Predictions of a model fitted to DFT for known or invented materials (not calculations):

compound	symmetry	method	remark	κ_ph,min [W/(m K)]
Ir2 Mn1 W1	P-3m1, trigonal	ML-r2SCAN meta-GGA	probably metallic, and in good metals electrons carry most of the heat	1.01
As1 Mo1 Ti1	P-62m, hexagonal	ML-r2SCAN meta-GGA	probably metallic, and in good metals electrons carry most of the heat	1.19
Al1 Mg3 O1	Pm-3m, cubic	ML-r2SCAN meta-GGA	probably metallic, and in good metals electrons carry most of the heat	1.40
Al1 Ge1 La3	Fmmm, orthorhombic	ML-r2SCAN meta-GGA	probably metallic, and in good metals electrons carry most of the heat	0.463